| Compound | Symmetry | Method | Remark | Result |
|---|---|---|---|---|
| F-43m ZnS(110)/P63/m Si3N4(10-10) heterojunction, lattice match 2 | - | ML-r2SCAN+rVV10 with HSE06 band edges | - | valence band offset (ZnS relative to Si3N4) 0.39 eV |
| Bi(0001) contact to ML GeS | - | ML-r2SCAN+rVV10 with HSE06 band edges | this method failed a lab check | n-SBH 1.06 eV |
| C6H6Cl2CuN4 | P-1, no. 2 | ML-r2SCAN+rVV10 | - | electron effective mass m* 19.2 m₀ |
| amorphous As28Sb8Se8S56 | - | an ML model of a learned potential | - | volumetric mass density 3.30 g/cc |